{"compound": "tetragonal barium copper bismuth phosphide BaCu5BiP2", "space_group": "P4/mmm, No. 123", "method": "ML-r²SCAN", "Young's modulus (Y) [GPa]": 72}
{"compound": "Sc4Cd3Hg3O12", "space_group": "R3", "method": "ML-r²SCAN+U+rVV10", "Young's modulus (Y) [GPa]": 103}
{"compound": "monoclinic Ta2Te4O13", "space_group": "Pc, No. 7", "method": "ML-r²SCAN", "Young's modulus (Y) [GPa]": 84}
{"compound": "orthorhombic intermetallic Sc5Al", "space_group": "Cmcm, No. 63", "method": "ML-r²SCAN", "Young's modulus (Y) [GPa]": 96}